Approximate values: calculated results with some random noise added.

Applied to InAs on GaSb(001) with Cl incorporated interstitially at the interface (sheet concentration of 1.33×10¹⁴ atoms/cm²), approximate r2SCAN gives the change in the band offsets of InAs relative to GaSb as about 0.17 eV.
[approximate r2SCAN] The change in the band offsets of In₀.₂₅Ga₀.₇₅N relative to GaN for a substitutional Sc impurity (Ga or In site) at the In₀.₂₅Ga₀.₇₅N/GaN(0001) interface (sheet concentration of 0.95×10¹⁴ atoms/cm²) (remark: a nearly equal site gives another shift) is 0.0 eV.
We consider substitutional Sb on the P site at the In₀.₅Al₀.₅P/In₀.₅Ga₀.₅P(001) interface (sheet concentration of 0.78×10¹⁴ atoms/cm²), for which the approximate r2SCAN change in the band offsets of In₀.₅Al₀.₅P relative to In₀.₅Ga₀.₅P is about 0.01 eV.
Within the approximate r2SCAN approximation, the impurity-induced band-offset change (Ge minus Si) for Pb replacing Ge or Si at the interface between Ge and the Si(111) substrate (sheet concentration of 1.95×10¹⁴ atoms/cm²) takes the value about -0.01 eV.
For the band offset shift (Ge − Si₀.₂₅Ge₀.₇₅) for Pb in place of Ge or Si at the interface of Ge on Si0.25Ge0.75(001) (1.59×10¹⁴ per cm²) (remark: the alloy is an ordered stand-in), the approximate HSE06 value is about 0.0 eV.
Approximate r2SCAN change in the band offsets of In₀.₂₅Ga₀.₇₅N relative to GaN for substitutional As on the N site at the In₀.₂₅Ga₀.₇₅N/GaN(0001) interface (sheet concentration of 2.85×10¹⁴ atoms/cm²): -0.13 eV.
Applied to an interstitial oxygen impurity at the film-substrate interface of GaAs on Ge(001) (sheet concentration of 0.78×10¹⁴ atoms/cm²) (remark: a nearly equal site gives another shift), approximate r2SCAN gives the band line-up shift (GaAs minus Ge) as 0.03 eV.
In this work, the change in the band offsets of In₀.₅Ga₀.₅As relative to InP for B in place of Ga or In at the interface of In0.5Ga0.5As on InP(001) (0.72×10¹⁴ per cm²) at the approximate r2SCAN level is 0.01 eV.
The change in the band offsets of In₀.₅Ga₀.₅As relative to InP for a substitutional N impurity (As or P site) at the In₀.₅Ga₀.₅As/InP(001) interface (sheet concentration of 0.72×10¹⁴ atoms/cm²), according to approximate r2SCAN, is -0.02 eV.
At the approximate r2SCAN level, the band line-up shift (GaAs minus Ge) for Sn in place of Ge at the interface of GaAs on Ge(001) (0.78×10¹⁴ per cm²) is 0.00 eV.
The approximate r2SCAN data give the band line-up shift (GaAs minus Ge) for GaAs on Ge(110) with C incorporated on Ge sites at the interface (sheet concentration of 0.73×10¹⁴ atoms/cm²) as about 0.01 eV.
